Output of a DFT surrogate for known or invented materials:

Within ML-r2SCAN+rVV10, Sr(OLi)2 (P-3m1) (remark: without LO-TO splitting) is found to have a highest zone-center phonon of 591 cm⁻¹. Within ML-DFT-r2SCAN, a CaRu electrode on a-HfSiO4 (remark: a learned potential made the glass) is found to have a unrelaxed work of separation of 2.12 J/m². Ag(001) on KBr(110) (rock salt structure) was studied in ML-r2SCAN+rVV10 (remark: this method failed a lab check), where its work of separation equals 0.41 J/m². Within ML-r2SCAN+rVV10 with HSE06 band edges, a film of TiAl3 (001) on Na2S (110), coincidence cell 2 (remark: this method failed a lab check) is found to have an electron barrier of 0.33 eV. Within ML-r2SCAN+rVV10, CsLi2TlBr6 (P1) is found to have a hole mass of 4.1 m_e. bilayer CoTe2 was studied in ML-r2SCAN+rVV10 (remark: this method failed a lab check), where its work of separation equals 0.786 J/m². Ac2LaTe9 (R-3) was studied in ML-r2SCAN+rVV10, where its plasma frequency equals 3.49 eV. Pm-3m CoAl(111) on P-3m1 MgBe2N2(0001) was studied in ML-r2SCAN+rVV10 with HSE06 band edges (remark: this method failed a lab check), where its electron barrier equals 3.26 eV. AgIn4AlSe8 (P-42m) was studied in ML-r2SCAN and r2SCAN+rVV10, where its static dielectric constant equals 10.6. The point defect V_N^{0} in Nb3Zn3N (Fd-3m) (nitrogen-rich environment) was studied in ML-DFT-r2SCAN, where its formation energy equals 3.73 eV. the (110) MgSnAs2 surface (I-42d) was studied in an ML model of the study of adsorption in HSE06+D4 (starting from r2SCAN+rVV10's structures), where its adsorption energy of O by HSE06+D4 equals 0.35 eV. Within ML-DFT-r2SCAN, SrMg5Hg3As16 (P-1) (at T = 300 K) is found to have an isotopically pure lattice thermal conductivity of 0.82 W/(m K).